Machine-learning estimates, not calculations

a Cs₂GeF₆(110) (Fm-3m)/KCl(110) (Fm-3m) stack was studied in ML-predicted r2SCAN+rVV10, where its ideal work of separation equals 0.4 J m-2.